Predictions of a model fitted to DFT for known or invented materials.

- Sr2Mg3Sn7N12 [Immm]: ML-r²SCAN electronic zero-frequency reflectivity R(0) 0.20
- Co₅Sc [Cmmm, orthorhombic]: ML-r²SCAN (remark: probably metallic, and in good metals electrons carry most of the heat) minimum phonon thermal conductivity 1.2 W/m-K
- Mg₂Ca₃O₅ (110) [Immm, orthorhombic], from the bulk band edges: ML-r²SCAN EA -0.1 eV
- RhCrBr₆ [Pca2₁, orthorhombic]: ML-r2SCAN+U+rVV10 shifted to the HSE06 gap η_max of an ideal 0.5 μm thick solar cell (direct transitions only) 13 %
- Zn₅Y₂BaS₉ [P-4m2, tetragonal]: ML-r²SCAN thin-film piezo coefficient e31f (max.) 0.26 C m⁻²
- VYSe₂S₂ [P-1, triclinic]: ML-r2SCAN+rVV10 estimated direct gap Eg^dir 1.2 eV
- Au₃GeS₄ [I-42m, tetragonal]: ML-r²SCAN lowest principal unscreened plasma frequency 2.3 eV
- TlNaCl₄ [I4₁/a, tetragonal]: ML-r2SCAN+rVV10 maximum ωLO(Γ) 303 cm⁻¹